Output of a DFT surrogate for materials that may not exist.

Formula; Space group; Case; Functional; Result
LiP4N7; R3m, No. 160; -; ML-r²SCAN; isotropic average of the lattice thermal conductivity tensor at 300 K without isotopic disorder (phonon Boltzmann equation, r2SCAN meta-GGA) 33 W/m-K
BaZn3O4; C2/m; at 300 K; ML-r²SCAN; k_L (no isotope scattering) 2.85 W/m-K
C12H19Cl3O3Si2; P-1, No. 2; -; ML-r²SCAN; isotropic average of the lattice thermal conductivity tensor at 300 K without isotopic disorder (phonon Boltzmann equation, r2SCAN meta-GGA) 1.04 W/m-K
BaSrLaAlSe5; Cmc21; at 300 K; ML-r2SCAN+rVV10; k_L (no isotope scattering) 1.11 W/m-K